NiRh(101̄1) slab in R3̄m, No. 166
functional: ML-r²SCAN
vacuum work function: 4.77 eV

AgB2AsO6 in C2/c
functional: ML-r2SCAN+rVV10
valence-band hole effective mass: 9.0 m₀

aluminum containing dissolved barium at 500 kelvin
functional: ML-r²SCAN
grain boundary segregation free energy: -2.25 eV

In₀.₂₅Al₀.₇₅As/In₀.₅₆₂₅Al₀.₁₈₇₅Ga₀.₂₅P heterojunction on Ge(110)
functional: ML-HSE06 with spin–orbit coupling
remark: this method failed a lab check
conduction-band edge of the second layer above that of the first layer: 0.13 eV

ordered MnTe₀.₈Se₀.₂(112̄0) slab in R3m, No. 160
functional: ML-r²SCAN
surface energy σ: 0.40 J/m2

Na4SiAg2GeTe6 in P3
functional: ML-r2SCAN+D4
elastic shear modulus: 10.5 GPa

O₄PdSc₂ in I4̄2d, No. 122
functional: ML-r2SCAN0
static εr: 16.5

HgNb₂O₆ in Pbcn, No. 60
functional: ML-r2SCAN, quasi-harmonic to first order
r²SCAN orientation-averaged coefficient of linear thermal expansion at 300 K: 7.1 ×10⁻⁶ K⁻¹

KNdS₂ in R3̄m, No. 166, 300 K
functional: ML-r2SCAN+rVV10
lattice thermal conductivity κ_pure of isotopically pure material: 4.6 W/m-K

hexagonal NbN(101̄0)/HfSe₂(0001) stack
functional: ML-r2SCAN+rVV10 with HSE06 band edges
remark: this method failed a lab check
n-type Schottky barrier: 0.77 eV

amorphous Si83Co9Sr8 oxynitride with 59% N
functional: ML-r2SCAN with HSE06's shift
remark: a learned potential made the glass; this method failed a lab check
estimated E_Tauc: 4.06 eV

BiIn₂LiO₁₄Sb₆ in C2/m, No. 12, Bi–Li antisite pair, charge: 0
functional: ML-r²SCAN
total energy change on exchanging the positions of two nearby atoms: 1.22 eV

KNaO₁₀Se₂Zn₃ in Pnma, No. 62
functional: ML-r²SCAN
incompressibility: 49.9 GPa

CuPd(110) on rock salt-type CaO(001)
functional: ML-r2SCAN+rVV10 with HSE06 band edges
n-type Schottky barrier: 3.01 eV

BiI3 in P1
functional: ML-HSE
ion-clamped dielectric constant: 5.90

In₀.₅₆₂₅Al₀.₄₃₇₅As₀.₈₇₅P₀.₁₂₅/Al₀.₆₂₅Ga₀.₃₇₅As₀.₀₆₂₅Sb₀.₉₃₇₅ heterojunction on GaSb(001)
functional: ML-HSE06 with spin–orbit coupling
remark: this method failed a lab check
conduction-band edge of the second layer above that of the first layer: 0.81 eV

SSbW(001) slab in P1̄, No. 2
functional: ML-r2SCAN+rVV10
surface energy σ: 0.41 J/m2

Fe(110) on YF3(010) (β-YF3 structure)
functional: ML-r2SCAN+rVV10 with HSE06 band edges
n-type Schottky barrier: 3.59 eV

Ca₃PtRh₃(100) slab in Cmcm, No. 63
functional: ML-r²SCAN
surface energy σ: 1.24 J/m2

iridium (Ir) in Fm3̄m, No. 225, isolated As solute atom
functional: ML-r²SCAN
dissolution energy from the elemental solute: 1.61 eV

film of Sn₃Cr on a-Al₂O₃, interfacial oxygen 2 nm⁻²
functional: ML-r²SCAN
remark: a learned potential made the glass
work of separation with slabs frozen at the interface geometry: 1.21 J/m2

film of AuGa₂ on GaN(0001̄)
functional: ML-r2SCAN with HSE06 band edges
remark: this method failed a lab check
n-type Schottky barrier: 1.18 eV

LaPtTa in Pnma, No. 62, neutral platinum vacancy, Pt-rich
functional: ML-r²SCAN
defect formation energy: 3.77 eV

Cr(110) on thortveitite-type Sc₂Si₂O₇(111)
functional: ML-r2SCAN+rVV10
remark: this method failed a lab check
W_sep: 1.67 J/m2